Estimated by a model fitted to DFT

W_Ca-N_F in calcium difluoride (Fm-3m) was studied in ML-predicted HSE (remark: shallow levels aren't counted), where its charge-state transition level (+1/0) referenced to the VBM equals 3.98 eV.

Si on Hf's site next to interstitial Cr in HfO2 (Pca21) was studied in ML-predicted HSE (remark: shallow levels aren't counted), where its charge-state transition level (-1/-2) referenced to the VBM equals 4.91 eV.

B on Si's site next to interstitial O in alpha-quartz SiO2 (P3221) was studied in ML-HSE (remark: shallow levels aren't counted), where its charge-state transition level (-1/-3) referenced to the VBM equals 5.49 eV.

Within ML-HSE, Mg_Y-Ge_Y in cubic yttrium(III) oxide (Ia-3) (remark: shallow levels aren't counted) is found to have a charge-state transition level (-3/-4) referenced to the VBM of 5.56 eV.

Within ML-HSE, S on Ge's site next to interstitial Na in diamond-cubic Ge (Fd-3m) (remark: shallow levels aren't counted) is found to have a charge-state transition level (+1/-1) referenced to the VBM of 0.72 eV.

O_i-Li_Hf in ordered Hf0.5Zr0.5O2 (Pc) (modeled as an ordered alloy) was studied in ML-estimated HSE (remark: shallow levels aren't counted), where its charge-state transition level (-1/-3) referenced to the VBM equals 1.97 eV.

Within ML-estimated HSE, Ti_Zr-Se_O in monoclinic zirconium oxide (remark: shallow levels aren't counted) is found to have a charge-state transition level (+2/0) referenced to the VBM of 1.76 eV.

Within ML-HSE, Ca_Ga-As_Ga in β-gallia (C2/m) (remark: shallow levels aren't counted) is found to have a charge-state transition level (+1/-1) referenced to the VBM of 3.32 eV.